formula	symmetry	case	method	remark	result
Ca6GaN5	P63/mcm	Y on Ga's site, in the growth that favours it most	ML-r2SCAN with HSE06 band edges	further charges may be stable	ΔH_f (E_F = E_VBM + E_g/2) 1.69 eV
Ba(110) on Ta-ended TaN(0001) (tungsten carbide structure)	-	-	ML-r2SCAN+rVV10	this method failed a lab check	interfacial cleavage energy 2.11 J m⁻²
Ti2InSi3	Amm2, #38	(001) slab	ML-RPBE	-	CO adsorption energy (RPBE) -0.75 eV
CdO3	C2/c, #15	temperature: 300	ML-r2SCAN+rVV10	-	Tr(κ_L)/3 of the isotopically pure material at 300 K (BTE, r2SCAN functional) 4.1 W/m·K
ordered Mg0.2Zn0.8Se	Cmc21, #36	-	ML-r2SCAN and r2SCAN+rVV10	-	ε(0) 8.7
CaBi6As4O20	P-1, #2	point defect H_i	ML-HSE	further charges may be stable	(0/+1) CTL above the VBM 3.48 eV
Dy4MgAl3B16	Pmm2	-	ML-r²SCAN	-	room-temperature resistivity 11.3 μΩ-cm
PdSb on amorphous HfO2 with 4.5 O/nm² between them	-	-	ML-r²SCAN	a learned potential made the glass; this method failed a lab check	gate electrode EWF 5.38 eV
Si16.1B6.5P6.5Al5.1O65.8 glass	-	-	ML-r2SCAN+rVV10	a learned potential made the glass	formation energy E_f -2.78 eV per atom
YCrSe3	Pnma, #62	point defect V_Se^0, Se-rich chemical potentials	ML-r²SCAN	-	energy of formation 2.54 eV
BeS(100) (F-43m)/Ca3WO6(001) (P21/c) heterointerface	-	-	ML-r2SCAN+rVV10 with HSE06 band edges	-	valence band offset ΔE_v (positive if lower in Ca3WO6) 2.16 eV
Nb3Ge5	P31	(11-20) surface	an ML model of the study of adsorption in HSE06 (starting from r2SCAN's structures)	-	S adsorption energy (HSE06) -1.75 eV